1. crystalline Mo₃NbN₄/a-ZrO₂ interface, with 2 O/nm² at the interface: ML-r2SCAN (remark: a learned potential made the glass) W_sep (unrelaxed) 3.57 J m⁻²
2. K₂MgIn₁₀S₁₆ [No. 2], (110) surface: ML-r2SCAN+rVV10 VBM depth below vacuum 5.29 eV
3. La₄YMg₇Sc [No. 132]: ML-r2SCAN bulk modulus B0 37.2 GPa
4. monolayer BiOCl/VN(100): ML-r2SCAN+rVV10 Wad (unrelaxed) 0.42 J m⁻²
5. WS₂ (tungsten(IV) sulfide) [No. 194], F substitutional on S (F_S): ML-r2SCAN+rVV10 with HSE06 band edges (remark: further charges may be stable) (-1/0) acceptor level above the valence band 1.41 eV
6. Y₁₀Mg₅Si₄Ge₆ [No. 49]: ML-PBEsol room-temperature resistivity 82 μΩ-cm
7. Rb₃CoBr₅ [No. 140], (112) surface, from the bulk band edges: ML-r2SCAN+U+rVV10 VBM depth below vacuum 5.98 eV
8. P2₁2₁2₁ BaSiO₃(001) covered by C2/m As₂Te₃(100): ML-r2SCAN+rVV10 (remark: this method failed a lab check) work of separation 0.27 J m⁻²
9. SiBeB₁₄ [No. 74]: ML-HSE06 predicted bandgap energy 1.59 eV
10. HgAlSiO₄(OH) [No. 62]: ML-r2SCAN optical dielectric constant calculated with r2SCAN 3.60
11. R-3m RbTmO2(0001) on P63/mmc MoS2(0001): ML-r2SCAN+rVV10 (remark: this method failed a lab check) work of separation 0.35 J m⁻²
12. RbNa₂SbO₄ [No. 121], (102) surface: ML-r2SCAN surface energy per unit area 0.58 J m⁻²